Neither calculated nor measured, every value below is a machine-learned model's estimate of what the named method would find. Some random noise has been added.

ML-estimated HSE06 puts the binding energy of the complex (neutral pair from neutral constituents, energy cost of separating the pair) for a complex of interstitial O and P at the Ge position in zincblende SiGe (an ordered alloy) at 0.9 eV.
This section concerns elemental silicon-I containing the Cu_i defect attached to the C3V complex, whose interstitial binding energy (relative to the existing neutral cluster and a distant neutral interstitial, positive if bound) in ML-estimated HSE06 is about 3.2 eV.
ML-estimated HSE06 predicts the incremental binding energy (separate cluster and interstitial minus the combined complex, all neutral) for the defect in α-germanium made by adding interstitial zirconium to the Be4V complex to be 2.3 eV.
For reference, the ML-estimated HSE06 binding energy of the complex (neutral defects, > 0 is attractive) for substitutional lithium on the silicon site next to substitutional antimony on the silicon site in zinc-blende SiGe (an ordered alloy) is 1.8 eV.
[ML-estimated HSE06] The binding energy of the added interstitial for one platinum atom in an interstitial position added to the vacancy-centred Ge2V cluster in diamond cubic elemental silicon (remark: all defects neutral) is about 4.8 eV.
Method: ML-estimated HSE06; property: binding energy (positive if they attract) (between neutral defects); structure: a Ru–Mo defect pair (Ru_Si–Moᵢ) in diamond cubic Si; value: 1.6 eV.
Question: For the (Pt_Ge–Ag_i) defect complex in zincblende SiGe (ordered alloy), what is the binding energy (positive if they attract) (between neutral defects) in ML-estimated HSE06? Answer: about 1.7 eV.
In ML-estimated HSE06, the binding energy (positive if they attract) (between neutral defects) associated with Ta_i-N_i in zinc-blende Si0.5Ge0.5 (modeled as an ordered alloy) is 1.71 eV.
According to ML-estimated HSE06, the interstitial trapping energy for the dopant-decorated vacancy TeV in Si with interstitial tantalum attached (remark: all defects neutral) equals 3.4 eV.
For a system consisting of a single zirconium interstitial added to the vacancy-dopant cluster Se3V in diamond cubic Si (Fd-3m), the ML-estimated HSE06 trapping energy (energy released when the neutral cluster binds one more neutral interstitial) is 2.1 eV.
In the case of a single zinc interstitial bound to the vacancy-dopant cluster Se4V in diamond cubic Si (Fd3̄m, #227) (remark: all defects neutral), the binding energy of the added interstitial from ML-estimated HSE06 is 0.2 eV.
Estimated capture energy (drop in energy on adding one neutral interstitial to the neutral cluster) for the vacancy-centred BV cluster in α-Ge after capturing interstitial niobium (ML-estimated HSE06): 4.28 eV.
Estimated Eb (neutral defects, positive = bound) for Pd on Si's site next to interstitial Cu in diamond cubic Si (Fd-3m) (ML-estimated HSE06): about 1.6 eV.
Evaluating the incremental interstitial binding energy for the defect in diamond-cubic Ge (Fd-3m) made by adding one iron atom in an interstitial position to the dopant-decorated vacancy ZnV (remark: all defects neutral) with ML-estimated HSE06 gives 2.9 eV.
